Estimated by a model fitted to DFT

According to estimated HSE06, interstitial Li next to interstitial O in monoclinic HfO2 [P21/c] (remark: shallow levels aren't counted) has a ε(+1/-1) referenced to the valence band edge of 2.12 eV.